Surrogate-model predictions for possibly hypothetical materials (not first-principles results)

- Lu2SiO5 (11-1) with a NbAs (001) overlayer: ML-r2SCAN+rVV10 (remark: this method failed a lab check) work of separation 1.74 J/m²
- Co2B (101) with an Os (0001) overlayer: ML-r2SCAN+rVV10 (remark: this method failed a lab check) work of separation 5.22 J/m²
- VNi3 (001) with a MgAl2Se4 (0001) overlayer, fit 3: ML-r2SCAN+rVV10 (remark: this method failed a lab check) work of separation 1.27 J/m²
- V3Sn (100) with a Co2B (211) overlayer: ML-r2SCAN+rVV10 (remark: this method failed a lab check) work of separation 4.57 J/m²
- rhombohedral GeTe (11-20) with a KBr (100) overlayer: ML-r2SCAN+rVV10 (remark: this method failed a lab check) work of separation 0.23 J/m²
- KTbS2 (10-11) with a Ta (110) overlayer: ML-r2SCAN+rVV10 (remark: this method failed a lab check) work of separation 1.22 J/m²
- AlN (0001)A with an Os (0001) overlayer: ML-r2SCAN+rVV10 (remark: this method failed a lab check) work of separation 3.64 J/m²
- Fd-3m YPt2(111) on I-42d CuInSe2(110), fit 2: ML-r2SCAN+rVV10 (remark: this method failed a lab check) work of separation 2.08 J/m²
- Ag5SbS4 (110) with a RuAl (100) overlayer: ML-r2SCAN+rVV10 (remark: this method failed a lab check) work of separation 3.34 J/m²
- CsS (011) with a body-centered cubic W (110) overlayer: ML-r2SCAN+rVV10 (remark: this method failed a lab check) work of separation 1.49 J/m²
- YScO3 (100) with a TiB2 (10-11) overlayer: ML-r2SCAN+rVV10 (remark: this method failed a lab check) work of separation 1.88 J/m²
- trigonal SiO2 (01-11) with an Ag2O (100) overlayer: ML-r2SCAN+rVV10 (remark: this method failed a lab check) work of separation 1.93 J/m²
- Fm-3m Rb2Te(110) on P63/mmc Ru(10-11), fit 4: ML-r2SCAN+rVV10 (remark: this method failed a lab check) work of separation 1.36 J/m²
- SrCO3 (100) with a PtCoO2 (0001) overlayer: ML-r2SCAN+rVV10 (remark: this method failed a lab check) work of separation 1.55 J/m²
- In6S7 (001) with a NbGe2 (0001) overlayer: ML-r2SCAN+rVV10 (remark: this method failed a lab check) work of separation 1.19 J/m²
- RbF (100) with a ZnTe (110) overlayer: ML-r2SCAN+rVV10 (remark: this method failed a lab check) work of separation 0.16 J/m²
- RbI (100) with a MgSiN2 (010) overlayer: ML-r2SCAN+rVV10 (remark: this method failed a lab check) work of separation 0.38 J/m²
- PbTe (100) with a NdTe (100) overlayer: ML-r2SCAN+rVV10 (remark: this method failed a lab check) work of separation 0.77 J/m²
- InN (10-10) with a HoMg (100) overlayer, fit 3: ML-r2SCAN+rVV10 (remark: this method failed a lab check) work of separation 3.32 J/m²
- CuGaSe2 (110) with a SrBi2O4 (100) overlayer: ML-r2SCAN+rVV10 (remark: this method failed a lab check) work of separation 0.43 J/m²
- BaO2H2 (001) with a ThN (111) overlayer: ML-r2SCAN+rVV10 (remark: this method failed a lab check) work of separation 1.26 J/m²
- Pm-3m HfRu(110) on F-43m Li2AgSb(110): ML-r2SCAN+rVV10 (remark: this method failed a lab check) work of separation 2.40 J/m²
- CaSc2O4 (001) with a V2B3 (111) overlayer: ML-r2SCAN+rVV10 (remark: this method failed a lab check) work of separation 1.64 J/m²
- AlP (110) with an Y2Ti2O7 (100) overlayer, fit 2: ML-r2SCAN+rVV10 (remark: this method failed a lab check) work of separation 1.38 J/m²
- Im-3m Mo(100) on P42/mnm MgSb2O6(101): ML-r2SCAN+rVV10 (remark: this method failed a lab check) work of separation 3.45 J/m²
- PbSe (100) with a HfSi2 (021) overlayer: ML-r2SCAN+rVV10 (remark: this method failed a lab check) work of separation 0.71 J/m²
- Ir4Si5 (100) with a CuGaSe2 (110) overlayer: ML-r2SCAN+rVV10 (remark: this method failed a lab check) work of separation 1.53 J/m²
- Sr2NBr (10-14) with a hexagonal BN (0001) overlayer: ML-r2SCAN+rVV10 (remark: this method failed a lab check) work of separation 0.34 J/m²
- 4H SiC (0001)A with a SnS2 (0001) overlayer: ML-r2SCAN+rVV10 (remark: this method failed a lab check) work of separation 1.94 J/m²
- LaBO3 (011) with a HfS2 (0001) overlayer, fit 2: ML-r2SCAN+rVV10 (remark: this method failed a lab check) work of separation 0.31 J/m²
- R-3m Bi2Te2S(0001) on P-4m2 Ga2AsP(100) [zincblende (110)]: ML-r2SCAN+rVV10 (remark: this method failed a lab check) work of separation 0.27 J/m²
- R-3 MgPdF6(0001) on Pbca ZnAs(100): ML-r2SCAN+rVV10 (remark: this method failed a lab check) work of separation 2.13 J/m²